Estimates, from a fitted model

VCoGeRh displays an ML-estimated Debye characteristic temperature of 299 K.

Ga$_{5}$Cu$_{2}$Hf displays an ML-estimated Debye characteristic temperature of 304 K.